## Ru$_{2}$BaO$_{5}$ (space group No. 156)
ML-DFT-r2SCAN results
shear modulus G: 40.8 GPa